Surrogate-model predictions

compound & theory & remark & result \\
\hline
CaTi2O4(010) [Cmcm] with a PtTe2(0001) [P-3m1] overlayer & estimated r²SCAN+rVV10 & - & ideal work of separation (W_sep) 1.16 J/m² \\
W(111) [Pm-3n] with a Pa(110) [I4/mmm] overlayer & estimated r²SCAN+rVV10 & - & ideal work of separation (W_sep) 4.88 J/m² \\
MoSe2(0001) [P63/mmc] with a TaAs(001) [I41md] overlayer & estimated r²SCAN+rVV10 & this method failed a lab check: work of separation & ideal work of separation (W_sep) 1.71 J/m² \\
Fm-3m ScS(100) on Pm-3m NbO(100) & estimated r²SCAN+rVV10 & - & ideal work of separation (W_sep) 1.69 J/m² \\
SnO2(100) [P42/mnm] with a Ta(100) [Im-3m] overlayer & estimated r²SCAN+rVV10 & this method failed a lab check: work of separation & ideal work of separation (W_sep) 4.1 J/m² \\
Nd2O3(0001) [P-3m1] with a Pd20Te7(11-20) [R-3] overlayer & estimated r²SCAN+rVV10 & this method failed a lab check: work of separation & ideal work of separation (W_sep) 1.06 J/m² \\
Sn(100) on LiYF4(112) (scheelite structure) & estimated r²SCAN+rVV10 & this method failed a lab check: a work of adhesion's change between two substrates & separation work 0.28 J/m² \\
BN(0001) [P63/mmc] with a Cs2HgO2(101) [I4/mmm] overlayer & estimated r²SCAN+rVV10 & - & ideal work of separation (W_sep) 0.21 J/m² \\
AlInP2(001) [P-4m2] [zincblende (100)] with a W(110) [Im-3m] overlayer & estimated r²SCAN+rVV10 & this method failed a lab check: work of separation & ideal work of separation (W_sep) 2.75 J/m² \\
SrAg5(0001) [P6/mmm] with a CuAu(001) [P4/mmm] overlayer & estimated r²SCAN+rVV10 & - & ideal work of separation (W_sep) 2.61 J/m² \\
Ti2N(110) [P42/mnm] with a V3B4(001) [Immm] overlayer & estimated r²SCAN+rVV10 & - & ideal work of separation (W_sep) 5.22 J/m² \\
PbF4(001) [I4/mmm] with a ZnSe2(100) [Pa-3] overlayer & estimated r²SCAN+rVV10 & - & ideal work of separation (W_sep) 0.93 J/m² \\
Pm-3n V3Si(110) on P-6m2 TaN(10-11) & estimated r²SCAN+rVV10 & - & ideal work of separation (W_sep) 4.48 J/m² \\
TiIr3(110) [Pm-3m] with a Hf5Si3(10-10) [P63/mcm] overlayer & estimated r²SCAN+rVV10 & - & ideal work of separation (W_sep) 6.02 J/m² \\
BaMgF4(010) [Cmc21] with a Zr5Te6(10-11) [P-3m1] overlayer & estimated r²SCAN+rVV10 & this method failed a lab check: work of separation & ideal work of separation (W_sep) 0.36 J/m² \\
P-3m1 PtSe2(0001) on P-3m1 TiSe2(0001) & estimated r²SCAN+rVV10 & - & ideal work of separation (W_sep) 0.42 J/m² \\
Tb(0001) [P63/mmc] with a RuAl(111) [Pm-3m] overlayer & estimated r²SCAN+rVV10 & - & ideal work of separation (W_sep) 4.45 J/m² \\
CaZnF4(001) [I41/a] with a LaRh(001) [Cmcm] overlayer & estimated r²SCAN+rVV10 & this method failed a lab check: work of separation & ideal work of separation (W_sep) 1.56 J/m² \\
SrF2(110) [Fm-3m] with an AgAlO2(10-10) [P63/mmc] overlayer & estimated r²SCAN+rVV10 & - & ideal work of separation (W_sep) 0.64 J/m² \\
P6/mmm SrAg5(11-21) on P21/m TiS3(10-1) & estimated r²SCAN+rVV10 & this method failed a lab check: work of separation & ideal work of separation (W_sep) 1.15 J/m² \\
GeSb2Te4(0001) [R-3m] with an Ag(110) [Fm-3m] overlayer & estimated r²SCAN+rVV10 & this method failed a lab check: work of separation & ideal work of separation (W_sep) 0.88 J/m² \\
P6/mmm NbAu2(10-10) on P63/mmc Ru(10-11) & estimated r²SCAN+rVV10 & - & ideal work of separation (W_sep) 5.53 J/m² \\
BeSe(110) [F-43m] with a LaCu2(10-11) [P6/mmm] overlayer & estimated r²SCAN+rVV10 & this method failed a lab check: work of separation & ideal work of separation (W_sep) 1.06 J/m² \\
MgCl2(0001) [P-3m1] with a ZnTe(100) [F-43m] overlayer & estimated r²SCAN+rVV10 & - & ideal work of separation (W_sep) 0.17 J/m² \\